CsRbZrO3 (space group C2/c)
functional: ML-DFT (r2SCAN)
ε_elec from r2SCAN: 3.2

Rb2WO4 (space group No. 62)
functional: ML-r²SCAN+rVV10
predicted E_gap: 5.4 eV